# Estimates from a network trained on simulations for materials that may not exist (not simulated directly)

Calculations on Si<sub>4</sub>Ag<sub>4</sub>Sn<sub>3</sub>P<sub>8</sub>Se (Cc, #9) (temperature: 300) with ML-r2SCAN yield an average LTC at 300 K excluding isotope scattering, from r2SCAN Boltzmann transport calculations of 0.75 W m⁻¹ K⁻¹.
Calculations on NaNbN<sub>2</sub> (P2<sub>1</sub>/c, #14) (T/K = 300) with ML-r2SCAN yield an isotopically pure lattice thermal conductivity of 5.2 W m⁻¹ K⁻¹.